Q: What does ML-DFT (r2SCAN) give for MnV17O18 (Pmmm)?
A: The magnetic polarization J is 0.003 T.

Task: estimate the ML-r2SCAN+rVV10 result for LiY9Al3Ru3Pt6 (P1).
Answer: magnetic polarization J 0.020 T

Q: What does ML-DFT (r2SCAN) give for ScFeAu (P-62m)?
A: The magnetic polarization J is 0.268 T.

Task: estimate the ML-DFT (r2SCAN) result for Ni8Sn (I4/mmm).
Answer: magnetic polarization J 0.457 T